Properties predicted by machine learning for known or invented materials (not first-principles results).

Formula  Symmetry  Theory  Mean electron mass [electron masses]
Li$_{3}$PaGe$_{2}$Te$_{6}$  C2/m  ML-DFT (r2SCAN)  16